Values estimated by a neural network for materials that may not exist

According to ML-r2SCAN, the (21-1) surface of PbTa<sub>7</sub>O<sub>19</sub> [P2, No. 3] has a VBM depth below vacuum of 7.1 eV.
At the ML-r2SCAN level, Sr<sub>2</sub>(OH)<sub>2</sub>BrCl [P3m1, No. 156] shows an effective mass of holes of 3 m₀.